Note: every value here is a machine-learned estimate of the named method's result; none was calculated or measured. Some random noise has been added.

Within the ML-predicted r²SCAN approximation, the work of separation after relaxation for Sn(100) on SrO(110) (rock salt structure) with a sheet density of 8.9e14 Si atoms per cm² between them (remark: not checked against measurements) takes the value about 0.8 J/m^2.
The short answer is that the ML-predicted r²SCAN interface segregation energy (lowest-energy interface site minus semiconductor bulk site) for Al at an interstitial site sitting between the Pd (fcc) film and the Si(001) surface (remark: an idealized interface) is -3.6 eV.
According to ML-predicted HSE, the pair binding energy for neutral pair from neutral constituents (energy cost of separating the pair) for the Ti$_{\mathrm{i}}$–P$_{\mathrm{Al}}$ pair in alpha-Al$_2$O$_3$ equals 3.6 eV.
What does ML-predicted r²SCAN give for the solute segregation energy (energy with the dopant at its preferred interface site less that with it in the semiconductor) of the NbB (relaxed from COD 1511254)/Si(111) heterointerface hosting a substitutional Se atom (remark: an idealized interface)? -2.3 eV.
ML-predicted r²SCAN predicts the impurity-modified work of separation for Co(0001) bonded to CaF2(111) (fluorite structure) with an amount of Si equivalent to 1/4 ML in between (remark: not checked against measurements) to be about 0.66 J/m^2.
ML-predicted r²SCAN segregation energy (minimum dopant energy over interface sites minus its energy within the semiconductor) for interstitial O placed at the PtGe2-on-Si(001) interface (remark: an idealized interface): -1.0 eV.
If you need the binding energy for neutral pair from neutral constituents (positive means attraction) for the Ag–Al complex (Ag(i)–Al(Y)) in cubic yttrium oxide, ML-predicted HSE gives 2.0 eV.
